A fitted model's guesses for known or invented materials.

Compound, Symmetry, System, Method, Remark, Result
lanthanum platinum thorium telluride (La4Pt2ThTe8), #82, -, ML-r2SCAN+rVV10, -, bulk modulus K 60 GPa
"glassy AlSiLaON (30.5 at.% Al, 10 at.% Si, 3 at.% La, 28.8 at.% O and 27.7 at.% N)", -, -, ML-r2SCAN+rVV10, a learned potential made the glass, Young's modulus (Y) 176 GPa
intermetallic Gd3Ru(100) slab, #62, -, ML-DFT (r2SCAN), -, energy of oxygen adsorption with the regularized-restored SCAN (r²SCAN) functional -3.3 eV
intermetallic Ba3In4Zn4, #71, -, ML-DFT (r2SCAN), -, ω_p 3.5 eV
CaSO4(001)/SnO2(110) heterojunction, -, -, ML-r2SCAN+rVV10 with HSE06 band edges, -, valence band offset (film relative to the substrate) 0.0 eV
ZrNbAlC, P-3m1, -, ML-DFT (r2SCAN), -, average linear thermal expansion coefficient at room temperature 7 ×10⁻⁶ K⁻¹
actinium beryllium oxide (Ac4Be3O9), #155, -, ML-DFT (r2SCAN), without LO-TO splitting, highest-frequency Γ mode without LO–TO splitting 897 cm-1
tetragonal GeO2(101)/TlAsS2(001) heterojunction, -, -, ML-r2SCAN+rVV10 with HSE06 band edges, -, valence band offset (film relative to the substrate) -2.3 eV
Ag3In2P2NO12, #2, -, ML-DFT (r2SCAN), -, formation energy per atom -1.5 eV atom⁻¹
NaSbO3–BaSnO3 heterointerface grown on Sr0.5Pb0.5SnO3(001), -, -, an ML model of a dielectric-dependent hybrid + spin-orbit coupling, this method failed a lab check, valence band offset (first layer relative to the second layer) 0.1 eV
SrRhH3, Pm-3m, -, ML-DFT (r2SCAN), -, bulk modulus K 99 GPa
NaSbO3/SrSn0.25Ti0.75O3 on K0.5Ag0.5NbO3(001), -, -, an ML model of a dielectric-dependent hybrid + spin-orbit coupling, this method failed a lab check, valence band offset (first layer relative to the second layer) -0.7 eV
ZrO2 (zirconia), #14, (11-1)-oriented surface, ML-r2SCAN+rVV10, -, ionization potential 6.9 eV
C16H30NiPt6, P-1, -, ML-r2SCAN+rVV10, -, formation energy per atom -0.1 eV atom⁻¹
magnesium cobalt mercury bromide (Mg2Co3Hg10Br20), #62, -, ML-r2SCAN+U+rVV10, -, hole effective mass m_p* 3 m₀
β-In2O3–β-Al0.75In0.5Ga0.75O3 heterointerface grown on β-AlGaO3(001), -, -, an ML model of a dielectric-dependent hybrid + spin-orbit coupling, this method failed a lab check, conduction band offset (second layer relative to the first layer) 1.3 eV
ScMn3Ni4Rh2O15, Pnma, (001) surface, ML-DFT (r2SCAN), -, workfunction 5.5 eV
ferroelectric orthorhombic ZrO2(110)/BeTe(110) heterojunction, -, -, ML-r2SCAN+rVV10 with HSE06 band edges, -, valence band offset (film relative to the substrate) -3.9 eV
amorphous Fe55Y14Co10Ga21, -, -, ML-DFT (r2SCAN), a learned potential made the glass; the modulus is about 15% above a fully relaxed glass's, Young's modulus (Y) 97 GPa
Ag2Ti2O2N8·4H2O, #2, -, ML-r2SCAN+rVV10, without LO-TO splitting, highest-frequency Γ mode without LO–TO splitting 3615 cm-1
Cd2TeSe, #122, "neutral V(Te) center, tellurium chemical potential at its upper limit", ML-r2SCAN+rVV10, -, formation enthalpy 2.8 eV
ZnGa2Se4(100) grown on CaHBr(001), -, -, ML-r2SCAN+rVV10, this method failed a lab check, work of separation 0.1 J m⁻²
intermetallic TiPt4In3, #139, -, ML-DFT (r2SCAN), -, bulk modulus K 170 GPa
Rh2BaP4S6, #61, "neutral V(Rh) center, rhodium chemical potential at its upper limit", ML-DFT (r2SCAN), -, formation enthalpy 3.6 eV
Ga0.9375In0.0625P–In0.5Al0.3125Ga0.1875P heterointerface grown on In0.0815Ga0.9185As(001), -, -, ML-HSE06 + spin-orbit coupling, this method failed a lab check, conduction band offset (second layer relative to the first layer) 0.2 eV
yttrium vanadium oxide (YV3O9), #11, -, ML-DFT (r2SCAN), -, hole effective mass m_p* 7 m₀
RuSnBi12Y2O24, #148, -, ML-DFT (r2SCAN), -, bulk modulus K 62 GPa
Ga0.0625In0.9375As–MgSe heterointerface grown on In0.625Ga0.375As(001), -, -, ML-HSE06 + spin-orbit coupling, this method failed a lab check, conduction band offset (second layer relative to the first layer) 1.2 eV
TiGe2N4, #194, -, ML-r2SCANh, -, formation energy per atom -0.5 eV atom⁻¹
β-Ga2O3–β-Ga1.75Al0.25O3 heterointerface grown on β-Al0.25In0.25Ga1.5O3(010), -, -, an ML model of a dielectric-dependent hybrid + spin-orbit coupling, this method failed a lab check, valence band offset (first layer relative to the second layer) 0.0 eV
"glassy Fe–Cu–B (39 at.% Fe, 16 at.% Cu and 45 at.% B)", -, -, ML-DFT (r2SCAN), a learned potential made the glass, energy of formation ΔE_f 0.1 eV atom⁻¹
Rb3AcBi2Se6, C2/m, -, ML-DFT (r2SCAN), -, bulk modulus K 33 GPa